Calculated results with some random noise added

Task: estimate the approximate HSE06 result for Ti replacing a Hf atom beside Mg replacing a Hf atom in monoclinic HfO2 (P21/c).
Answer: binding energy (positive if they attract) (Mg_Hf(-2) + Ti_Hf(-1) → Mg_Hf–Ti_Hf(-3)) -0.59 eV

Q: What does approximate HSE06 give for the F interstitial immediately neighbouring an interstitial F atom in bixbyite In2O3 (remark: F_i–F_i(+1) can rearrange into a lower defect; F_i–F_i can rearrange into a lower defect; F_i(+1) can rearrange into a lower defect; F_i can rearrange into a lower defect)?
A: The binding energy for E_F pinned at the host's own trapped hole's level is -0.25 eV.

Q: What does approximate HSE06 give for Ge on the Si sublattice next to substitutional Ge on the Si site in 4H-SiC?
A: The binding energy with the Fermi level at the conduction band's bottom is 0.2 eV.

Q: What does approximate HSE06 give for a complex of As at a Si site and Ga on the Si site in alpha-quartz SiO2 (P3221)?
A: The pair binding energy at total charge +1 is 0.55 eV.